## S2 Sn1 Ti1 (space group R$\bar{3}$m, rhombohedral)
ML-HSE06 results
predicted energy band gap: 0.00 eV

## Ir1 Pd2 Ta2 Te14 W1 (space group C2/m, monoclinic)
ML-HSE06 results
predicted energy band gap: 0.00 eV

## C$_{9}$H$_{9}$N$_{3}$O$_{5}$ (space group P$\bar{1}$, triclinic)
ML-HSE06 results
predicted energy band gap: 3.05 eV

## Cu1 S3 Tl1 Zr1 (space group Cmcm, orthorhombic)
ML-HSE06+D3 results
predicted energy band gap: 1.40 eV

## C3 Hf2 Zr1 (space group Pnma, orthorhombic)
ML-HSE06 results
predicted energy band gap: 0.00 eV

## Mn1 Sc1 Se5 Sr2 (space group Cmc2$_{1}$, orthorhombic)
ML-HSE06 results
predicted energy band gap: 0.00 eV

## Ga1 Li1 O4 Zn2 (space group I$\bar{4}$2m, tetragonal)
ML-HSE06 results
predicted energy band gap: 3.56 eV

## C$_{10}$H$_{9}$BrN$_{4}$OS (space group I4/m, tetragonal)
ML-HSE06 results
predicted energy band gap: 3.92 eV

## Hf1 Se6 Zr1 (space group Pm, monoclinic)
ML-HSE06+D3 results
predicted energy band gap: 0.98 eV

## Cd1 Se4 Zn3 (space group I$\bar{4}$2m, tetragonal)
ML-GW (G₀W₀@HSE06) results
predicted energy band gap: 2.67 eV

## Cd1 F6 Mg2 (space group P$\bar{3}$1m, trigonal)
ML-HSE06 results
predicted energy band gap: 7.29 eV

## Ba17 Fe8 Ir4 O47 Zr3 (space group P$\bar{3}$m1, trigonal)
ML-HSE06 results
predicted energy band gap: 1.41 eV

## GaTi3N4 (space group Pm-3m)
ML-HSE06 results
predicted energy band gap: 0.00 eV

## B1 Mn1 Mo1 O4 (space group Pnma, orthorhombic)
ML-HSE06 results
predicted energy band gap: 2.87 eV

## Na6Ni3MnSb2O12 (space group P2)
ML-HSE06 results
predicted energy band gap: 2.63 eV

## Cs2 Na1 Rb3 Sn2 Tl2 Zn2 (space group P$\bar{1}$, triclinic)
ML-HSE06 results
predicted energy band gap: 0.45 eV

## LiLa2Se3 (space group P-3m1)
ML-HSE06 results
predicted energy band gap: 0.00 eV

## Bi2 O1 Se2 (space group Cc, monoclinic)
ML-G0W0 with spin-orbit coupling results
predicted energy band gap: 1.08 eV

## Ba2 Po2 S2 Si1 (space group P2$_{1}$/m, monoclinic)
ML-HSE06 results
predicted energy band gap: 1.57 eV

## F5 Pt1 Rh1 (space group P4$_{2}$/mnm, tetragonal)
ML-HSE06 results
predicted energy band gap: 2.49 eV

## B3 Ba1 Na1 O6 (space group C222$_{1}$, orthorhombic)
ML-HSE06 results
predicted energy band gap: 6.15 eV

## Ga2Pt3Ge (space group Cmmm)
ML-HSE06 results
predicted energy band gap: 0.00 eV

## CaAg2GeS4 (space group P-42m)
ML-HSE06 results
predicted energy band gap: 1.90 eV

## Ag2 Ni3 Se4 (space group P2$_{1}$/c, monoclinic)
ML-HSE06 results
predicted energy band gap: 0.13 eV